According to ML-r2SCAN+rVV10, MoSi2N4 monolayer in contact with Pb(110) has a rigid work of separation of 0.3 J/m².
At the ML-hybrid DFT (HSE06) level, SiSrScON glass (23.3 at.% Si, 11.2 at.% Sr, 7.1 at.% Sc, 38.6 at.% O and 19.9 at.% N) (remark: a learned potential made the glass) shows an estimated band gap including tail states of 4.2 eV.
According to an ML model of a learned potential, silicon strontium magnesium oxide glass (Si0.54Sr0.26Mg0.2O1.54) has a ρ_mass of 3.1 g cm⁻³.
At the ML-DFT (PBEsol) level, a (011)-oriented surface of dicesium oxalate (Cs2C2O4) in Pbam shows an ionisation energy of 4.5 eV.